# Values estimated by a neural network

[ML-r2SCAN+rVV10] glassy Si49Se37Te14 (remark: a learned potential made the glass): elastic modulus (E) = 28 GPa